Learned estimates of DFT results for materials that may not exist (not calculations).

According to ML-r²SCAN with HSE06 band edges, a vacant Ga site in trigonal MgGa₂Se₄ (space group P-3m1, #164) (under the most favorable growth conditions for the defect) (remark: further charges may be stable) has a formation energy (charge +2, Fermi level at VBM) of 1.26 eV.
At the ML-r²SCAN+rVV10 with HSE06 band edges level, a Cr-for-Ca substitution in orthorhombic Sr₂CaP₂ (space group Ibam, #72) (under the most favorable growth conditions for the defect) (remark: further charges may be stable) shows a formation energy (charge +2, Fermi level at VBM) of -0.43 eV.
At the ML-r²SCAN+rVV10 with HSE06 band edges level, antisite S on the Hg sublattice in cubic HgCd₃S₄ (space group P-43m, #215) (under the most favorable growth conditions for the defect) (remark: further charges may be stable) shows a formation energy (charge +2, Fermi level at VBM) of 1.28 eV.
According to ML-r²SCAN with HSE06 band edges, interstitial Ca in rhombohedral CaGeO₃ (space group R-3, #148) (under the most favorable growth conditions for the defect) (remark: further charges may be stable) has a formation energy (charge +2, Fermi level at VBM) of -2.83 eV.
At the ML-r²SCAN with HSE06 band edges level, antisite Cd on the Hg sublattice in orthorhombic Hg₂CdS₃ (space group Cmc2₁, #36) (under the most favorable growth conditions for the defect) (remark: further charges may be stable) shows a formation energy (charge +2, Fermi level at VBM) of 0.61 eV.
According to ML-r²SCAN with HSE06 band edges, a C-for-O substitution in triclinic BaSc₂Ge₃O₁₀ (space group P-1, #2) (under the most favorable growth conditions for the defect) (remark: further charges may be stable) has a formation energy (charge +2, Fermi level at VBM) of -0.91 eV.
According to ML-r²SCAN with HSE06 band edges, a vanadium-for-Zn substitution in cubic Zn₄Se₃S (space group P-43m, #215) (under the most favorable growth conditions for the defect) (remark: further charges may be stable) has a formation energy (charge +2, Fermi level at VBM) of -0.03 eV.
At the ML-r²SCAN with HSE06 band edges level, antisite O on the Bi sublattice in monoclinic Bi₂O₃ (space group C2, #5) (under the most favorable growth conditions for the defect) (remark: further charges may be stable) shows a formation energy (charge +2, Fermi level at VBM) of 1.56 eV.